Q: What does ML-r2SCAN+rVV10 give for non-crystalline 85.1HfO$_2$–7.5Ta$_2$O$_5$–7.5Nb$_2$O$_5$ (mol%) (remark: a learned potential made the glass)?
A: The formation energy per atom is -3.51 eV/atom.

Q: What does ML-r2SCAN+D3 give for amorphous Ga12As18Se70 (remark: a learned potential made the glass)?
A: The formation energy per atom is -0.15 eV/atom.

Q: What does ML-r2SCAN give for NdTh2N6 (Cmc21)?
A: The heat of formation is -1.31 eV/atom.

Q: What does ML-r2SCAN+rVV10 give for monoclinic ordered BeBr$_{0.5}$Cl$_{1.5}$ (Cm, no. 8)?
A: The predicted band gap E$_g$ is 6.57 eV.

Task: estimate the ML-r2SCAN+rVV10 result for GaSnSb (P63mc).
Answer: heat of formation -0.03 eV/atom

Task: estimate the ML-r2SCAN+rVV10 result for the (001) surface of orthorhombic AsSSn (Pnna, no. 52).
Answer: E$_{vac}$ − E$_{VBM}$ 6.05 eV

Task: estimate the ML-HSE06 result for tetragonal Fe$_2$Ge$_6$La$_3$Sc$_3$ (P4/mmm, no. 123).
Answer: predicted band gap E$_g$ 0.00 eV

Task: estimate the ML-r2SCAN result for monoclinic NS$_2$Se$_3$Y$_6$ (C2/m, no. 12).
Answer: modulus of rigidity (G) 56 GPa

Q: What does ML-r2SCAN give for non-crystalline 62SiO$_2$–26.6Al$_2$O$_3$–11.4MgO (mol%) (remark: a learned potential made the glass)?
A: The formation energy per atom is -2.99 eV/atom.

Task: estimate the ML-r2SCAN+rVV10 result for bilayer Th2ZnSe4 (remark: this method failed a lab check).
Answer: W$_{sep}$ 0.325 J m-2

Task: estimate the ML-r2SCAN with HSE06 band edges result for a V$_{S}$ center in triclinic C$_{13}$H$_{11}$NSSe (P$\bar{1}$, no. 2) (at the chemical potential limit most favorable to the defect) (remark: further charges may be stable).
Answer: midgap formation energy 0.38 eV

Task: estimate the ML-r2SCAN result for tetragonal Al$_9$Ga$_2$La$_3$Pt$_{12}$Sr$_6$ (P$\bar{4}$m2, no. 115).
Answer: K$_0$ 88 GPa